{"formula": "orthorhombic Ca2CoO3", "sg": "Imm2, #44", "xc": "ML-DFT-r2SCAN", "modulus of rigidity [GPa]": 53}
{"formula": "orthorhombic Ba2MgTe3", "sg": "Pnma, #62", "xc": "ML-r²SCAN+rVV10", "average LTC at 300 K excluding isotope scattering, from r2SCAN Boltzmann transport calculations [W m⁻¹ K⁻¹]": 1.33}
{"formula": "monoclinic Gd2ScAlO6", "sg": "P21/c, #14", "xc": "ML-DFT-HSE06", "remark": "without LO-TO splitting", "highest optical phonon frequency at Γ [cm^-1]": 704}
{"formula": "Rh(111)/ML PdS2 junction", "xc": "ML-r²SCAN+rVV10 with HSE06 band edges", "remark": "this method failed a lab check", "n-type Schottky barrier height [eV]": 0.80}
{"formula": "LaOS(110)/Y2MoO6(010) junction", "xc": "ML-r²SCAN+rVV10 with HSE06 band edges", "Ev(LaOS) - Ev(Y2MoO6) [eV]": 2.62}
{"formula": "monoclinic MnCo2As2", "sg": "P21/m, #11", "xc": "ML-DFT-r2SCAN", "bulk modulus B0 [GPa]": 111}
{"formula": "film of HfS2(0001) on Y2MoO6(100)", "xc": "ML-r²SCAN+rVV10", "remark": "this method failed a lab check", "interfacial work of separation [J/m²]": 0.45}
{"formula": "Pnma NdRhO3(100) on P-6m2 TaN(11-20), fit 2", "xc": "ML-r²SCAN+rVV10", "remark": "this method failed a lab check", "interfacial work of separation [J/m²]": 4.43}
{"formula": "tetragonal BaGa4Ta2O12", "sg": "I4/m, #87", "xc": "ML-DFT-r2SCAN", "estimated E_gap [eV]": 4.32}
{"formula": "NbZn3 in contact with 4H-SiC(000-1)", "xc": "ML-r²SCAN with HSE06 band edges", "remark": "this method failed a lab check", "n-type Schottky barrier height [eV]": 1.86}
{"formula": "monoclinic C5H7NO", "sg": "P21/c, #14", "xc": "ML-DFT-r2SCAN", "remark": "without LO-TO splitting", "highest optical phonon frequency at Γ [cm^-1]": 3226}
{"formula": "triclinic Mg2SnGeAs4", "sg": "P1, #1", "case": "vacant Ge site", "xc": "ML-r²SCAN with HSE06 band edges", "remark": "further charges may be stable", "(0/1+) charge transition level above the VBM [eV]": 0.25}